Task: estimate the ML-DFT (r2SCAN) result for orthorhombic Co1 Ge2 Sn3 (Cmmm).
Answer: second-order elastic constant C13 42 GPa

Q: What does ML-r2SCAN+U give for Zn2Mn(PO4)2 (P21/c)?
A: The E_ZPE is 85 meV atom⁻¹.

Q: What does ML-DFT (r2SCAN) give for tetragonal F6 Ni1 Sr2 (I4/mmm)?
A: The longitudinal wave velocity is 5.4 km s⁻¹.

Q: What does ML-DFT (r2SCAN) give for monoclinic In1 Mg5 Rh1 (C2/c)?
A: The electronic density of states at the Fermi level N(E_F) is 0.35 per eV per atom.

Q: What does ML-r2SCAN+U give for K3BaCe2O6 (C2/m)?
A: The max. phononic bandgap width is 9 cm⁻¹.

Task: estimate the ML-DFT (r2SCAN) result for hexagonal Ga3 Hf3 Sb3 Sc7 (P6̄2m).
Answer: reflectance at a wavelength of 550 nm 48 %

Q: What does ML-DFT (r2SCAN) give for rhombohedral B4 Pt4 Zr1 (R3̄m)?
A: The volume is 12 Å^3/atom.

Q: What does ML-DFT (r2SCAN) give for orthorhombic Ir1 Nd1 Si1 (Pnma)?
A: The Q_LSP (−ε′/ε″) at 633 nm is 0.0.

Task: estimate the ML-DFT (r2SCAN) result for RhZr3Se6 (R-3).
Answer: abs. cross section per particle volume (small sphere in water, 400–700 nm) 15 μm²/μm³

Q: What does ML-r2SCAN+rVV10 give for monoclinic As4 Ge1 Sn1 Zn2 (C2/m) (300 K)?
A: The phonon thermal conductivity (κ_ph) is 15 W/m-K.

Task: estimate the ML-DFT (r2SCAN) result for CuCoFeO3 (P21/m).
Answer: largest atom-resolved magnetic moment 3.7 μ_B

Task: estimate the ML-r2SCAN+rVV10 result for trigonal Li1 Nb2 Te4 (P3m1).
Answer: reflectance at a wavelength of 650 nm 37 %

Q: What does ML-r2SCAN+rVV10 and r2SCAN give for rhombohedral ordered Ba₀.₆₂₅Ca₀.₃₇₅Te (R3̄m)?
A: The m*_pol (electron) is 0.5 m₀.

Q: What does ML-r2SCAN+rVV10 give for rhombohedral Ge3 Se8 Te1 (R3̄m)?
A: The heat of formation with spin-orbit effects included is -0.2 eV/atom.

Task: estimate the ML-DFT (r2SCAN) result for ZnSi(SeO4)3 (Cmmm).
Answer: electron effective mass for density of states calculations 0.4 m₀

Task: estimate the ML-r2SCAN+rVV10 shifted to the HSE06 gap result for orthorhombic As1 F1 N2 Ru1 (Cmcm).
Answer: RI at 589 nm (along c) 2.9